Estimated by a model fitted to DFT

| Formula | Functional | Remark | Work of separation [J/m²] |
|---|---|---|---|
| Pt(001) on ZnF2(110) (rutile structure) | ML-estimated r2SCAN+rVV10 | this method failed a lab check: a work of adhesion's change between two substrates | 0.6 |
| Ti₃AlN(110) (Pm3̄m) on an AgI(110) (F4̄3m) substrate | ML-estimated r2SCAN+rVV10 | this method failed a lab check: work of separation | 1.9 |